Surrogate-model predictions

Within surrogate r2SCAN+rVV10, Pm-3n W(110) on F-43m BeTe(110) (remark: this method failed a lab check: work of separation) is found to have a work of separation of 2.1 J/m².